# Estimates from a network trained on simulations for possibly hypothetical materials

- Ca15Mg6In6Co3Ag2 in P-6: ML-r2SCAN, from the Fermi surface ⟨ωp⟩ 1.96 eV
- sodium disulfide in P-62m, at 300 K: ML-r2SCAN+rVV10 lattice thermal conductivity κl in the absence of isotopic disorder 2.17 W/m·K